Properties predicted by machine learning (not calculations)

Formula & Symmetry & Case & Method & Remark & Result \\
\hline
cubic TiPtY & F$\bar{4}$3m & - & an ML model of an optimally tuned hybrid with spin-orbit coupling & - & predicted band gap 0.71 eV \\
TiSi$_{2}$(010) (Cmcm)/cubic MgO(100) stack & - & - & ML-r²SCAN+rVV10 with HSE06 band edges & this method failed a lab check & Schottky barrier to the conduction band 2.36 eV \\
monoclinic TaO$_{4}$ & C2/c & (50$\bar{2}$) facet, from the bulk band edges & ML-hybrid DFT (HSE06) & - & VBM depth below vacuum 8.65 eV \\
Na2HgSnS4 & P31c & S vacancy, in the growth that favours it most & ML-r²SCAN with HSE06 band edges & further charges may be stable & defect formation energy with E$_{F}$ halfway between the VBM and CBM 1.00 eV \\
Ba2 Cu2 S5 U1 & C2/c & (22-1)-oriented surface, from the bulk band edges & ML-DFT (r2SCAN) & - & VBM depth below vacuum 4.08 eV \\
HfZrS6 & Pm & - & ML-r²SCAN+rVV10 & - & directionally averaged lattice thermal conductivity κ$_{l}$ at 300 K for a monoisotopic composition (Peierls–Boltzmann equation, r2SCAN) 11.2 W/m·K \\
trigonal K$_{3}$TaH$_{2}$SeS$_{2}$ & P3 & - & ML-DFT (r2SCAN) & - & ion-clamped dielectric constant 3.57 \\
triclinic Nd$_{2}$Ge$_{3}$O$_{9}$ & P$\bar{1}$ & - & ML-DFT (r2SCAN) & - & K$_{0}$ 138 GPa \\
BaLaZr3Os2SnS & P4/nmm & - & ML-hybrid DFT (HSE06) & - & predicted band gap 0.00 eV \\
cubic PaN(110) on hexagonal Nb$_{2}$AlC(0001) & - & - & ML-r²SCAN+rVV10 & this method failed a lab check & separation work 3.39 J m⁻² \\
orthorhombic BaSr$_{3}$O$_{4}$ & Cmmm & F substitutional on O (F$_{\mathrm{O}}$) & ML-hybrid DFT (HSE06) & further charges may be stable & ε(0/+) − E$_{v}$ 4.20 eV \\
In solute in Ag at 500 K & - & - & ML-DFT (r2SCAN) & - & grain boundary segregation free energy -0.13 eV \\
monoclinic CsBa$_{6}$Hg$_{4}$F$_{21}$ & Cm & Cs vacancy migration, ion charge: 1, path: the easiest & ML-HSE06 on a learned potential's paths & - & E$_{m}$ 0.97 eV \\
Cu2O & Pn-3m & Cr on Cu's site & ML-DD-RSH-CAM & further charges may be stable & ε(0/+) − E$_{v}$ 1.45 eV \\
orthorhombic SrMg$_{2}$VF$_{8}$ & Cmmm & - & ML-r²SCAN and HSE06 & - & static dielectric constant κ 6.19 \\
1L PtS$_{2}$/V(110) interface & - & - & ML-r²SCAN+rVV10 with HSE06 band edges & this method failed a lab check & Schottky barrier to the conduction band 1.86 eV \\
amorphous Al64Zr36 oxynitride with 27% N & - & - & ML-r²SCAN+rVV10 & a learned potential made the glass & Young's modulus (Y) 158 GPa \\
InAlAs$_{2}$(001) with a TiGa$_{3}$ overlayer & - & - & ML-r²SCAN with HSE06 band edges & this method failed a lab check & Schottky barrier to the conduction band 0.51 eV \\
hexagonal Pa$_{3}$Si$_{4}$N$_{9}$ & P$\bar{6}$m2 & - & ML-DFT (r2SCAN) & - & shear modulus 93 GPa \\
amorphous Si51B38Ca11 oxynitride with 58% N & - & - & ML-r²SCAN+rVV10 & a learned potential made the glass & formation energy relative to the pure elements -1.76 eV per atom \\
monoclinic Cu$_{3}$NbO$_{4}$ & P2/m & - & ML-DFT (r2SCAN) & - & electron band mass 1.02 m_e \\
Ga$_{12}$Ge$_{15}$Te$_{73}$ glass & - & - & an ML model of a learned potential & - & mass per unit volume 5.34 g/cm³ \\
As$_{36}$Te$_{64}$ glass & - & - & ML-r²SCAN+D3 & a learned potential made the glass & predicted E$_{g}$ (without band tails) 0.95 eV \\
orthorhombic Ac$_{3}$Y$_{6}$BS$_{6}$O$_{9}$ & Cmc2$_{1}$ & (110) facet & ML-DFT (r2SCAN) & - & surface energy 0.87 J m⁻² \\